We used a machine-learned model to estimate what the named method would give for every value below; these are not calculations or measurements. Some random noise has been added.

For the interfacial work of separation of Ag(001) deposited over B at 4.1 atoms per nm² on Al2O3(0001) (corundum structure) (remark: not checked against measurements), surrogate r2SCAN yields 1.12 J/m2.
What does surrogate r2SCAN+rVV10 give for the work of separation (relaxed separated slabs minus the joined interface, per unit area, with the impurity on its preferred side) of Pd(001) on rock salt-type NbN(001) with O at a dose of 1.1e15 cm^-2 trapped beneath the film (remark: this method has passed no lab check, and failed one on pairs that react)? 1.5 J/m2.
The surrogate r2SCAN value of the relaxed interfacial work of separation for an overlayer of Zn(0001) on rhombohedral trifluoride-type AlF3(01-12) with O at a coverage of 2/3 ML at the buried interface (remark: not checked against measurements) is about 0.48 J/m2.
In surrogate r2SCAN+rVV10, the work of separation (relaxed separated slabs minus the joined interface, per unit area, with the impurity on its preferred side) associated with the Ag(111)/α-MoB-type MoB(110) interface after the addition of 1.3e15 atoms/cm² of Cl (remark: this method has passed no lab check, and failed one on pairs that react) is 1.55 J/m2.
The entry for TiN(110) (rock salt structure) covered first with an amount of Mg equivalent to 1.75 ML and then with Ca(111) (remark: this method has passed no lab check, and failed one on pairs that react) records the surrogate r2SCAN+rVV10 impurity-modified work of separation as 1.59 J/m2.
For the Nb(110)/zircon-type HfSiO4(101) boundary decorated with 9.7e14 atoms/cm² of Cl (remark: this method failed a lab check: a work of adhesion's change between two substrates), surrogate r2SCAN+rVV10 gives the relaxed work of adhesion as 0.41 J/m².
When the Au(111)/TiO2-ended cubic perovskite-type SrTiO3(001) boundary decorated with O at an areal density of 6.6 nm^-2 (remark: not checked against measurements) is treated with surrogate r2SCAN, the relaxed work of separation (impurity left on the energetically preferred surface) is about 0.87 J/m2.
Question: For an interface holding 5.7 atoms/nm² of Zr between Ag(001) and Ga2O3(100) (β-gallia structure) (remark: not checked against measurements), what is the relaxed interfacial work of separation in surrogate r2SCAN? Answer: 1.42 J/m².
